Machine-learning estimates, not calculations

Formula; Functional; Interfacial work of separation [J m-2]
Cmcm SrSn(001) on Pm-3m Ti3AlN(110); estimated r2SCAN+rVV10; 1.91
Mo2C(010) (Pbcn) on W2C(010) (Pbcn); estimated r2SCAN+rVV10; 7.52
ZnS(110) (F-43m) on Dy2O2Te(101) (I4/mmm); estimated r2SCAN+rVV10; 0.62
GdTaO4(11-1) (P2/c) on SrNb2O6(011) (P21/c); estimated r2SCAN+rVV10; 0.94
FePd(101) (P4/mmm) on ZrS(001) (P4/nmm); estimated r2SCAN+rVV10; 1.41
TaB2(0001) (P6/mmm) on Hf(10-10) (P63/mmc); estimated r2SCAN+rVV10; 6.73
V3B2(100) (P4/mbm) on WC(10-10) (P-6m2); estimated r2SCAN+rVV10; 6.13
Ni3P(110) (I-4) on HfB2(10-11) (P6/mmm); estimated r2SCAN+rVV10; 3.18